compound; symmetry; case; theory; remark; result
BeAlRhSe4; Imma, #74; Gd at the Al position, in the growth that favours it most; ML-r2SCAN with HSE06 band edges; further charges may be stable; midgap formation energy 1.09 eV
BaAs2P; C2, #5; -; ML-r2SCAN+rVV10; -; predicted band-gap energy 0.55 eV
Zr5Ni2Rh; I4/mcm, #140; -; ML-DFT (PBEsol); -; predicted band-gap energy 0.00 eV
Tl3WF6; C2/m, #12; -; ML-r2SCAN+U+rVV10; -; effective mass of holes 8.3 m0